Properties predicted by machine learning for materials that may not exist

Calculations on amorphous Co₀.₇₅Mo₀.₁₄Mg₀.₁₁ with ML-r2SCAN meta-GGA (remark: a learned potential made the glass; the modulus is about 15% above a fully relaxed glass's) yield a Young's modulus of 139 GPa. Calculations on amorphous As83C17 oxynitride with 85% N with ML-r²SCAN+rVV10 (remark: a learned potential made the glass) yield a Young's modulus of 59 GPa. With ML-r²SCAN+rVV10, we obtain for amorphous Ca₀.₄Si₀.₃Al₀.₃O₁.₄₅ (remark: a learned potential made the glass) a Young's modulus of 81 GPa. Calculations on amorphous aluminum silicon oxynitride (Al₀.₆Si₀.₄O₀.₅₂₃N₀.₇₈₅) with ML-r²SCAN+rVV10 (remark: a learned potential made the glass) yield a Young's modulus of 201 GPa. Calculations on amorphous Ti69Y23Zr8 with ML-r2SCAN meta-GGA (remark: a learned potential made the glass; the modulus is about 15% above a fully relaxed glass's) yield a Young's modulus of 62 GPa. With ML-r²SCAN+rVV10, we obtain for amorphous Ta₀.₇₃Ba₀.₂₇O₂.₁ (remark: a learned potential made the glass) a Young's modulus of 68 GPa. With ML-r²SCAN+rVV10, we obtain for amorphous La₀.₃₅Si₀.₃₃W₀.₂₄In₀.₀₈O₂.₀₂ (remark: a learned potential made the glass) a Young's modulus of 60 GPa. Calculations on amorphous In₀.₈₃Zn₀.₁₁La₀.₀₆O₁.₄₅ with ML-r²SCAN+rVV10 (remark: a learned potential made the glass) yield a Young's modulus of 105 GPa. With ML-r²SCAN+rVV10, we obtain for amorphous Ta40Zr26Hf23Ge11 oxide (remark: a learned potential made the glass) a Young's modulus of 109 GPa. Calculations on amorphous Ta₀.₅₇Si₀.₂₆Hf₀.₁₇ with ML-r2SCAN meta-GGA (remark: a learned potential made the glass; the modulus is about 15% above a fully relaxed glass's) yield a Young's modulus of 173 GPa. With ML-r²SCAN+rVV10, we obtain for amorphous Se₀.₉₁Te₀.₀₅As₀.₀₄ (remark: a learned potential made the glass) a Young's modulus of 12.0 GPa. Calculations on amorphous Co₀.₆₈P₀.₁₉B₀.₀₇Mo₀.₀₆ with ML-r2SCAN meta-GGA (remark: a learned potential made the glass; the modulus is about 15% above a fully relaxed glass's) yield a Young's modulus of 172 GPa. With ML-r²SCAN+rVV10, we obtain for amorphous silicon strontium aluminum oxynitride (Si₀.₈₂Sr₀.₁Al₀.₀₈O₁.₃₅₃N₀.₃₃₈) (remark: a learned potential made the glass) a Young's modulus of 93 GPa. With ML-r²SCAN+rVV10, we obtain for amorphous Sb21Ta16S63 (remark: a learned potential made the glass) a Young's modulus of 27.1 GPa. With ML-r²SCAN+rVV10, we obtain for amorphous Te₀.₇₄Zn₀.₁₄In₀.₁₂O₁.₈ (remark: a learned potential made the glass) a Young's modulus of 48.4 GPa. With ML-r2SCAN meta-GGA, we obtain for amorphous Co₀.₈₆Zr₀.₀₆Ta₀.₀₅Ge₀.₀₃ (remark: a learned potential made the glass; the modulus is about 15% above a fully relaxed glass's) a Young's modulus of 154 GPa. Calculations on amorphous Fe₀.₅₈B₀.₃Zr₀.₁₂ with ML-r2SCAN meta-GGA (remark: a learned potential made the glass; the modulus is about 15% above a fully relaxed glass's) yield a Young's modulus of 177 GPa. Calculations on amorphous aluminum strontium silicon oxynitride (Al₀.₇₃Sr₀.₁₇Si₀.₁O₀.₆₅₈N₀.₅₃₈) with ML-r²SCAN+rVV10 (remark: a learned potential made the glass) yield a Young's modulus of 146 GPa. With ML-r²SCAN+rVV10, we obtain for amorphous zinc silicon aluminum oxynitride (Zn₀.₈₃Si₀.₁₁Al₀.₀₆O₀.₈₅₈N₀.₁₈₈) (remark: a learned potential made the glass) a Young's modulus of 98 GPa. Calculations on amorphous Si₀.₅₇Sb₀.₄₃ with ML-r²SCAN+rVV10 (remark: a learned potential made the glass) yield a Young's modulus of 60 GPa. Calculations on amorphous Ta₀.₆₂C₀.₃₈ (2.101 g/cc) with ML-r²SCAN+rVV10 (remark: a learned potential made the glass) yield a Young's modulus of 226 GPa. With ML-r2SCAN meta-GGA, we obtain for amorphous Zr₀.₄₂Co₀.₃₃Ta₀.₁₆C₀.₀₉ (remark: a learned potential made the glass; the modulus is about 15% above a fully relaxed glass's) a Young's modulus of 106 GPa. With ML-r²SCAN+rVV10, we obtain for amorphous titanium yttrium silicon oxynitride (Ti₀.₆₂Y₀.₂₈Si₀.₁O₀.₅₇₂N₀.₈₅₈) (remark: a learned potential made the glass) a Young's modulus of 145 GPa. With ML-r²SCAN+rVV10, we obtain for amorphous In₀.₅₂Ta₀.₃₃Ge₀.₁₅O₁.₉ (remark: a learned potential made the glass) a Young's modulus of 98 GPa. With ML-r²SCAN+rVV10, we obtain for amorphous Si₀.₅₈Li₀.₄₂O₁.₃₇ (remark: a learned potential made the glass) a Young's modulus of 68 GPa. With ML-r2SCAN meta-GGA, we obtain for amorphous Co₀.₈₅Ta₀.₁₁B₀.₀₄ (remark: a learned potential made the glass; the modulus is about 15% above a fully relaxed glass's) a Young's modulus of 165 GPa. Calculations on amorphous Y₀.₉₄Zr₀.₀₆O₁.₅₃ with ML-r²SCAN+rVV10 (remark: a learned potential made the glass) yield a Young's modulus of 113 GPa. Calculations on amorphous Al₀.₈₄P₀.₁₆O₁.₆₆ with ML-r²SCAN+rVV10 (remark: a learned potential made the glass) yield a Young's modulus of 132 GPa. With ML-r²SCAN+rVV10, we obtain for amorphous Zn₀.₄₃Ti₀.₃₆In₀.₂₁O₁.₄₇ (remark: a learned potential made the glass) a Young's modulus of 106 GPa. Calculations on amorphous Cr₀.₇₂Te₀.₂H₀.₀₄N₀.₀₄ (2.060 g/cc) with ML-r²SCAN+rVV10 (remark: a learned potential made the glass) yield a Young's modulus of 78 GPa. With ML-r²SCAN+rVV10, we obtain for amorphous Nb51P27B22 oxide (remark: a learned potential made the glass) a Young's modulus of 56 GPa. Calculations on amorphous Si₀.₄₅Te₀.₃₅Ge₀.₂ with ML-r²SCAN+rVV10 (remark: a learned potential made the glass) yield a Young's modulus of 46.1 GPa.